These calculated values have been blurred a little, so none is exact.

In the case of the Mo–vacancy pair moving on the W sublattice in bcc tungsten (Im-3m), the activation energy of diffusion from approximate DFT-r2SCAN is about 5.9 eV.
Based on approximate DFT-r2SCAN, the activation energy of diffusion for Cr migration by the vacancy mechanism in Pt (Fm-3m, fcc, on Pt's site, paired with a vacancy of Pt) (remark: In r2SCAN the guest polarises the host, so that the supercell has 14 Bohr magnetons at the lowest form, and 8 at the saddle) is estimated at about 1.04 eV.
Approximate DFT-r2SCAN | the Co–vacancy pair moving on the Au sublattice in fcc gold (Fm-3m) | activation energy of diffusion | about 0.90 eV
The value we adopt for the approximate DFT-r2SCAN activation energy of diffusion of the Ge–vacancy pair moving on the Ru sublattice in hcp ruthenium (P6_3/mmc) is 4.1 eV.
Estimated activation energy of diffusion for the Cu–vacancy pair moving on the Rh sublattice in fcc rhodium metal (Fm-3m) (approximate DFT-r2SCAN): about 3.3 eV.
Turning to Nb migration by the vacancy mechanism in Ti (P63/mmc, hcp, on Ti's site, paired with a vacancy of Ti), the approximate DFT-r2SCAN activation energy of diffusion amounts to about 2.7 eV.
Using approximate DFT-r2SCAN, we find that the activation energy of diffusion for the Si–vacancy pair moving on the Pt sublattice in fcc platinum (Fm-3m) (remark: The final single points moved r2SCAN's barrier by -0.10 eV, so it depends on the k-points, or on which electronic state a run finds) is 0.7 eV.
Method: approximate DFT-r2SCAN; property: activation energy of diffusion; structure: Al migration by the vacancy mechanism in Ru (P63/mmc, hcp, on Ru's site, paired with a vacancy of Ru); value: about 4.86 eV.
Approximate DFT-r2SCAN | the Al–vacancy pair moving on the Mo sublattice in bcc molybdenum (Im-3m) | activation energy of diffusion | 4.11 eV
For the activation energy of diffusion for the Sn–vacancy pair moving on the Ru sublattice in hcp ruthenium (P6_3/mmc), the approximate DFT-r2SCAN value is 4.29 eV.
The entry for the vanadium–vacancy pair moving on the Ta sublattice in bcc tantalum (Im-3m) records the approximate DFT-r2SCAN activation energy of diffusion as 3.86 eV.
Density functional theory with approximate DFT-r2SCAN puts the activation energy of diffusion for the Ti–vacancy pair moving on the Ir sublattice in fcc iridium (Fm-3m) at about 4.44 eV.
Approximate DFT-r2SCAN activation energy of diffusion for Ge migration by the vacancy mechanism in Ir (Fm-3m, fcc, on Ir's site, paired with a vacancy of Ir): 2.92 eV.
In this work, the activation energy of diffusion for Au migration by the vacancy mechanism in Ni (Fm-3m, fcc, on Ni's site, paired with a vacancy of Ni) at the approximate DFT-r2SCAN level is about 2.4 eV.
The entry for the Mo–vacancy pair moving on the Cu sublattice in fcc copper (Fm-3m) records the approximate DFT-r2SCAN activation energy of diffusion as 1.65 eV.
For the W–vacancy pair moving on the Mo sublattice in bcc molybdenum (Im-3m), the activation energy of diffusion at the approximate DFT-r2SCAN level of theory is 4.8 eV.
